Machine-learning estimates, not calculations

Calculations on the La<sub>Ge</sub>-W<sub>Ge</sub> associate in argutite (GeO<sub>2</sub>) with ML-HSE06 yield a binding energy E<sub>b</sub> (energy cost of separating the pair) for La<sub>Ge</sub><sup>-1</sup> + W<sub>Ge</sub><sup>0</sup> → (La<sub>Ge</sub>–W<sub>Ge</sub>)<sup>-1</sup> of 0.28 eV. With ML-estimated HSE06, we obtain for the Li<sub>Ce</sub>-Se<sub>O</sub> associate in ceria (CeO<sub>2</sub>) [Fm-3m] a binding energy E<sub>b</sub> (energy cost of separating the pair) for Li<sub>Ce</sub><sup>+1</sup> + Se<sub>O</sub><sup>+4</sup> → (Li<sub>Ce</sub>–Se<sub>O</sub>)<sup>+5</sup> of 4.62 eV. With ML-predicted HSE06, we obtain for P on Si's site next to Pt on Si's site in 4H-SiC [P63mc] (remark: shallow levels aren't counted) an E(-1/-2) - E<sub>VBM</sub> of 2.75 eV. With estimated HSE06, we obtain for the As<sub>Y</sub>-H<sub>i</sub> associate in cubic Y<sub>2</sub>O<sub>3</sub> [Ia-3] (remark: shallow levels aren't counted) an E(-1/-3) - E<sub>VBM</sub> of 4.5 eV. With estimated r2SCAN, we obtain for C migration by the interstitial mechanism in In2O3 [Ia-3] (bixbyite, charge -2) a migration barrier of 1.94 eV. Calculations on the Co<sub>i</sub>-N<sub>i</sub> associate in diamond cubic Si with ML-estimated HSE06 yield a binding energy E<sub>b</sub> (energy cost of separating the pair) for Co<sub>i</sub><sup>+1</sup> + N<sub>i</sub><sup>-1</sup> → (Co<sub>i</sub>–N<sub>i</sub>)<sup>0</sup> of 1.56 eV. Calculations on the Cu<sub>i</sub>-N<sub>i</sub> associate in alpha-quartz SiO<sub>2</sub> [P3<sub>2</sub>21] with ML-predicted HSE06 yield a binding energy E<sub>b</sub> (energy cost of separating the pair) for Cu<sub>i</sub><sup>-1</sup> + N<sub>i</sub><sup>-1</sup> → (Cu<sub>i</sub>–N<sub>i</sub>)<sup>-2</sup> of -0.1 eV. With ML-HSE06, we obtain for the Al<sub>In</sub>-S<sub>P</sub> associate in zinc blende InP a binding energy E<sub>b</sub> (energy cost of separating the pair) for Al<sub>In</sub><sup>0</sup> + S<sub>P</sub><sup>+1</sup> → (Al<sub>In</sub>–S<sub>P</sub>)<sup>+1</sup> of -0.06 eV. With ML-estimated HSE06, we obtain for the B<sub>Al</sub>-Co<sub>i</sub> associate in 2H-AlN a binding energy E<sub>b</sub> (energy cost of separating the pair) for B<sub>Al</sub><sup>0</sup> + Co<sub>i</sub><sup>+1</sup> → (B<sub>Al</sub>–Co<sub>i</sub>)<sup>+1</sup> of 0.79 eV. Calculations on the Cl<sub>O</sub>-Na<sub>i</sub> associate in wurtzite BeO [P6<sub>3</sub>mc] with ML-estimated HSE06 yield a binding energy E<sub>b</sub> (energy cost of separating the pair) for p-type limit, E<sub>F</sub> = E<sub>v</sub> of -0.67 eV. With estimated HSE06, we obtain for B on Ge's site next to Ni on Ge's site in zinc-blende SiGe [F-43m] (an ordered alloy) a binding energy E<sub>b</sub> (energy cost of separating the pair) for neutral defects of 0.31 eV. With ML-estimated HSE06, we obtain for the V<sub>O</sub>-Cr<sub>i</sub> associate in baddeleyite-type HfO<sub>2</sub> (remark: shallow levels aren't counted) an E<sub>CBM</sub> - E(+1/0) of 1.67 eV. With estimated HSE06, we obtain for the Mo<sub>Al</sub>-Ta<sub>Al</sub> associate in theta-Al<sub>2</sub>O<sub>3</sub> a binding energy E<sub>b</sub> (energy cost of separating the pair) for Mo<sub>Al</sub><sup>0</sup> + Ta<sub>Al</sub><sup>+1</sup> → (Mo<sub>Al</sub>–Ta<sub>Al</sub>)<sup>+1</sup> of 0.69 eV. Calculations on Ge on Mg's site next to K on Mg's site in MgO [Fm-3m] with surrogate HSE06 yield a binding energy E<sub>b</sub> (energy cost of separating the pair) for Ge<sub>Mg</sub><sup>+2</sup> + K<sub>Mg</sub><sup>-1</sup> → (Ge<sub>Mg</sub>–K<sub>Mg</sub>)<sup>+1</sup> of 1.15 eV. Calculations on migration of the gallium interstitial in zinc blende AlAs (1- charge state) with ML-predicted r2SCAN yield a migration barrier of 1.1 eV. Calculations on migration of the tantalum interstitial in wurtzite GaN (5+ charge state) with surrogate r2SCAN yield a migration barrier of 1.84 eV. Calculations on the Sn<sub>Ti</sub>-Zn<sub>Ti</sub> associate in rutile (TiO<sub>2</sub>) with ML-predicted HSE06 yield a binding energy E<sub>b</sub> (energy cost of separating the pair) for Sn<sub>Ti</sub><sup>0</sup> + Zn<sub>Ti</sub><sup>+1</sup> → (Sn<sub>Ti</sub>–Zn<sub>Ti</sub>)<sup>+1</sup> of 0.08 eV. With ML-estimated HSE06, we obtain for migration of the gallium interstitial in diamond-cubic C (3+ charge state) a migration barrier of 2.4 eV. With surrogate HSE06, we obtain for the Ta<sub>B</sub>-O<sub>i</sub> associate in h-BN (remark: shallow levels aren't counted) an E(-1/-2) - E<sub>VBM</sub> of 5.22 eV. With ML-estimated r2SCAN, we obtain for migration of the beryllium interstitial in zinc blende ZnSe (neutral charge state) a migration barrier of 0.75 eV. Calculations on the Mn<sub>Al</sub>-Na<sub>La</sub> associate in rhombohedral LaAlO<sub>3</sub> with ML-predicted HSE06 yield a binding energy E<sub>b</sub> (energy cost of separating the pair) for p-type limit, E<sub>F</sub> = E<sub>v</sub> of 0.24 eV. With ML-HSE06, we obtain for the P<sub>O</sub>-Y<sub>Zn</sub> associate in wurtzite ZnO [P6<sub>3</sub>mc] a binding energy E<sub>b</sub> (energy cost of separating the pair) for P<sub>O</sub><sup>-1</sup> + Y<sub>Zn</sub><sup>+1</sup> → (P<sub>O</sub>–Y<sub>Zn</sub>)<sup>0</sup> of 0.49 eV. With estimated HSE06, we obtain for P on O's site next to Y on Zr's site in HfZrO4 [Pc] (an ordered alloy) a binding energy E<sub>b</sub> (energy cost of separating the pair) for n-type limit, E<sub>F</sub> = E<sub>c</sub> of -0.25 eV. With estimated HSE06, we obtain for the Ag<sub>Sn</sub>-Ti<sub>Sn</sub> associate in romarchite (SnO) a binding energy E<sub>b</sub> (energy cost of separating the pair) for Ag<sub>Sn</sub><sup>+1</sup> + Ti<sub>Sn</sub><sup>0</sup> → (Ag<sub>Sn</sub>–Ti<sub>Sn</sub>)<sup>+1</sup> of 0.16 eV.